Approximate values from a learned model for real and hypothetical materials (not first-principles results):

triclinic Ca6Ga18InLa5O6Te36 (space group P1, triclinic); ML-HSE06; estimated band gap: 1.61 eV
monoclinic CaO9Si4 (space group P2_1, monoclinic); ML-HSE06; estimated band gap: 6.69 eV